* Co3GaZr2 in No. 123, interstitial cobalt diffusion, path: the easiest: ML-r²SCAN on a learned potential's paths migration barrier 0.50 eV
* InAlN2 in No. 26, nitrogen diffusion via vacancies, ion charge: -3, path: the easiest: ML-r²SCAN on a learned potential's paths migration barrier 2.07 eV
* Y2Se3 (yttrium sesquiselenide) in No. 70, selenium diffusion via vacancies, ion charge: -2, path: the easiest: ML-r²SCAN on a learned potential's paths migration barrier 1.67 eV
* Mg2PbO4 in No. 43, magnesium diffusion via vacancies, ion charge: 2, path: the easiest: ML-HSE06 on a learned potential's paths migration barrier 1.07 eV
* Mn3NbO8 in No. 9, manganese diffusion via vacancies, path: the easiest: ML-r²SCAN on a learned potential's paths migration barrier 1.75 eV
* Ga in Im-3m, Ga migration by the vacancy mechanism, path: the easiest: ML-r²SCAN on a learned potential's paths migration barrier 0.17 eV
* Zr2TiN in No. 71, interstitial nitrogen diffusion, path: the easiest: ML-r²SCAN on a learned potential's paths migration barrier 1.86 eV
* Ru7HfO16 in No. 71, oxygen diffusion via vacancies, path: the easiest: ML-r²SCAN on a learned potential's paths migration barrier 1.41 eV
* YAlO3 in Pnma, Y migration by the vacancy mechanism, charge: 3, path: the easiest: ML-HSE06 on a learned potential's paths migration barrier 4.07 eV
* ZnCu4O8 in No. 166, oxygen diffusion via vacancies, ion charge: -2, path: the easiest: ML-r²SCAN+U on a learned potential's paths migration barrier 1.25 eV
* KNbTeO6 in No. 62, oxygen diffusion via vacancies, ion charge: -2, path: the easiest: ML-r²SCAN on a learned potential's paths migration barrier 0.92 eV
* Cr3Co5NiIr in No. 166, iridium diffusion via vacancies, path: the easiest: ML-r²SCAN on a learned potential's paths migration barrier 2.48 eV
* MgSb in Pm-3m, Sb migration by the interstitial mechanism, path: the easiest: ML-r²SCAN on a learned potential's paths migration barrier 0.01 eV
* Zr7SiN8 in Fm-3m, N migration by the vacancy mechanism, path: the easiest: ML-r²SCAN on a learned potential's paths migration barrier 2.40 eV
* Cs2PtCl4 (cesium tetrachloroplatinate(II)) in No. 123, interstitial chlorine diffusion, ion charge: -1, path: the easiest: ML-HSE06 on a learned potential's paths migration barrier 0.72 eV
* Nb3Ge (triniobium germanide) in No. 223, niobium diffusion via vacancies, path: the easiest: ML-r²SCAN on a learned potential's paths migration barrier 0.57 eV